Output of a DFT surrogate:

We ran ML-r2SCAN on a RuB2 contact on diamond(111) and found that its interfacial energy σ is 3.56 J/m2.

We ran ML-r2SCAN on Hf0.69Si0.31OxNy glass (N/(N+O) = 0.47) (remark: a learned potential made the glass) and found that its static relative permittivity is 18.1.

We ran ML-HSE06 on tetragonal BaAcO2I in I4mm and found that its estimated VBM–CBM gap is 4.29 eV.

When the (01-18) surface of rhombohedral Sc4AsSe3 in R-3m is calculated with ML-RPBE, the E_ad of H using RPBE is 0.20 eV.

We ran ML-r²SCAN+rVV10 on P21/m Nb2Se3(10-1) on Pnma TiSi(001) (remark: this method failed a lab check) and found that its interface separation energy is 1.06 J/m2.

We ran ML-r2SCAN on KCN7 in P21/c and found that its G is 6.4 GPa.

When the interface of CdSe1−xTex (x = 0.25) with Al0.9375Ga0.0625As0.375Sb0.625 (substrate: In0.8125Al0.1875Sb(001)) is calculated with ML-HSE06 + SOC (remark: this method failed a lab check), the VBM of CdSe0.75Te0.25 relative to Al0.9375Ga0.0625As0.375Sb0.625 is -0.72 eV.

We ran ML-r2SCAN on an In contact on 3C-SiC(110) and found that its interfacial energy σ is 1.99 J/m2.

When the (111) surface of BaPrGaTiO6 in P4mm is calculated with ML-r2SCAN (remark: 4f levels left out), the ionisation energy is 5.59 eV.

We ran ML-r²SCAN+U on rhombohedral BSr3V4O12 in R-3 and found that its valence-band hole effective mass is 5.0 m_0.

When the interface between Ta(110) and Y2SiO5(001) is calculated with ML-r²SCAN+rVV10 with HSE06 band edges, the Φ_Bn is 2.47 eV.

When a vacant nitrogen site in tetragonal Al2SbN in I-42d is calculated with ML-r²SCAN+rVV10 with HSE06 band edges (remark: further charges may be stable), the (0/-) charge transition level above the VBM is 1.03 eV.

We ran ML-HSE06 + SOC on the interface of GaAs1−xPx (x = 0.125) with Si (substrate: GaAs(001)) (remark: this method failed a lab check) and found that its CBM of Si relative to GaAs0.875P0.125 is -0.69 eV.

We ran ML-r²SCAN+rVV10 on the (0 1 1) surface of triclinic C26H26O2N10Se14 in P-1 and found that its E_surf is 0.16 J/m2.

We ran ML-r2SCAN on the (1 1 0) surface of orthorhombic Ga10Ge2O19 in Cmc21 (from the bulk band edges) and found that its ionisation energy is 7.87 eV.

We ran ML-r²SCAN+rVV10 with HSE06 band edges on substitutional chromium on the antimony site in monoclinic RbSb2 in C2/m (remark: further charges may be stable) and found that its (0/-) charge transition level above the VBM is 0.51 eV.